Surrogate-model predictions

* ferroelectric orthorhombic HfO2, Se on the O site complexed with N on the O site: estimated HSE pair binding energy (> 0 is attractive) for N_O⁻ + Se_O⁰ ⇌ (N_O–Se_O)⁻ 0.13 eV
* 4H-SiC (P63mc, #186), N on the Si site complexed with B on the Si site: ML-estimated HSE pair binding energy (> 0 is attractive) for B_Si⁻ + N_Si⁰ ⇌ (B_Si–N_Si)⁻ 0.27 eV